Surrogate-model predictions

WSe2 (P63/mmc), +1 state of Br(i), bulk 2H | ML-predicted HSE06 | activation energy for migration: 0.87 eV
LaAlO3 (R-3c), Mn migration by the interstitial mechanism, rhombohedral, charge 0 | estimated r2SCAN | kinetic barrier to long-range diffusion: 1.36 eV
SnO (P4/nmm), titanium migration by the interstitial mechanism, tetragonal, charge +3 | ML-estimated r2SCAN | long-range migration barrier: 0.98 eV
TiO2 (I41/amd), As migration by the interstitial mechanism, anatase, charge +3 | surrogate HSE06 | long-range migration barrier: 1.43 eV
zinc-blende GaAs, mobile interstitial Zr in the 0 charge state | surrogate r2SCAN | long-range migration barrier: 1.71 eV
silicon, -1 state of Pd substituting Si and migrating via a Si vacancy | surrogate r2SCAN | activation energy for migration: 1.29 eV
Al2O3 (R-3c), substitutional Fe on the Al sublattice diffusing with a Al vacancy [-4], corundum | surrogate r2SCAN | migration barrier: 2.37 eV
Au (Fm-3m), Na hopping via vacancies, fcc, on Au's site, paired with a vacancy of Au | surrogate r2SCAN | migration barrier: 0.93 eV
3C-SiC, Mn(C) diffusing via V(C) in charge state +2 | ML-predicted r2SCAN | rate-limiting migration barrier: 5.54 eV
ZnS (F-43m), interstitial Ge atom, q = -2, zinc-blende | ML-predicted r2SCAN | kinetic barrier to long-range diffusion: 0.93 eV
SrTiO3 (I4/mcm), Ni_int [0], tetragonal | estimated r2SCAN | migration barrier: 1.19 eV
wurtzite GaN, vacancy-mediated Re_Ga (V_Ga partner) with charge +1 | ML-predicted r2SCAN | energy barrier for diffusion (excluding formation): 2.82 eV